CaCoRuGe2(001) surface (space group I-4m2) | ML-RPBE | RPBE adsorption energy of H 0.0 eV
Ga4Cr2O9 (space group P-3c1), neutral Cr vacancy, Cr-rich | ML-DFT (r2SCAN) | formation enthalpy 8.2 eV
Lu4Bi3 (space group I-43d) | ML-r2SCAN, quasi-harmonic to first order | αV/3 at room temperature (r2SCAN) 15 10⁻⁶/K
BaSi6 in contact with Si(001), with Au segregated at the interface | ML-DFT (r2SCAN) | γ_int 0.1 J m⁻²
Cd2OSe (space group P-4m2), substitutional Bi impurity at the Se site | an ML model of the study of a defect (r2SCAN+rVV10, against HSE06's band edges) (remark: further charges may be stable) | ΔEf of the defect at midgap under optimal growth conditions for its formation 1.1 eV
Fm-3m Cu(110) on Fm-3m PbS(100) | ML-r2SCAN+rVV10 (remark: this method failed a lab check) | work of separation W_sep 1.4 J m⁻²
La0.5Y0.5Al0.5In0.5O3/Ba0.5Pb0.5HfO3 on BiInO3(001) | an ML model of a dielectric-dependent hybrid+SOC (remark: this method failed a lab check) | VBO (first layer − the second layer) -0.5 eV
SrNi4Ag (space group F-43m) | ML-DFT (r2SCAN) | formation enthalpy 0.1 eV atom⁻¹